Machine-learning estimates for known or invented materials (not simulated directly).

When Ni6MnTi3Hf2 in P-3m1 is calculated with ML-r2SCAN, the lowest plasma frequency is 2.31 eV.